Surrogate-model predictions

Compound & Space group & Case & Functional & Result \\
\hline
wurtzite GaN & P63mc & In on Ga's site next to W on Ga's site & surrogate HSE06 & binding energy (positive if they attract) (Fermi level at the conduction band's bottom) 0.05 eV \\
monoclinic HfO$_2$ & - & vacancy–Na defect pair (V$_{\mathrm{O}}$–Na$_{\mathrm{i}}$) & ML-predicted HSE06 & binding energy (positive if they attract) (between neutral defects) 1.35 eV \\
zinc-blende GaAs & F-43m & Re on Ga's site next to W on Ga's site & ML-HSE06 & binding energy (positive if they attract) (Re_Ga(0) + W_Ga(0) → Re_Ga–W_Ga(0)) 0.42 eV \\
Si-I & - & Co–Fe defect pair (Co$_{\mathrm{i}}$–Fe$_{\mathrm{i}}$) & ML-HSE06 & binding energy (positive if they attract) (Co_i(0) + Fe_i(0) → Co_i–Fe_i(0)) 0.34 eV \\
diamond-cubic Ge & Fd$\bar{3}$m & Al–K defect pair (Al$_{\mathrm{Ge}}$–K$_{\mathrm{i}}$) & ML-HSE06 & binding energy (positive if they attract) (Al_Ge(-1) + K_i(+1) → Al_Ge–K_i(0)) 0.41 eV \\
rutile SnO$_2$ & - & B–Ge defect pair (B$_{\mathrm{Sn}}$–Ge$_{\mathrm{Sn}}$) & estimated HSE06 & binding energy (positive if they attract) (Fermi level at the conduction band's bottom) 0.06 eV \\
InGaZnO$_4$ & P2/m & Ag–Fe defect pair (Ag$_{\mathrm{Ga}}$–Fe$_{\mathrm{Zn}}$), an ordered alloy & ML-predicted HSE06 & binding energy (positive if they attract) (Ag_Ga(-2) + Fe_Zn(+1) → Ag_Ga–Fe_Zn(-1)) 0.85 eV \\
beta-Si$_3$N$_4$ & - & Be–Cd defect pair (Be$_{\mathrm{Si}}$–Cd$_{\mathrm{Si}}$) & estimated HSE06 & binding energy (positive if they attract) (Be_Si(-1) + Cd_Si(0) → Be_Si–Cd_Si(-1)) 0.93 eV \\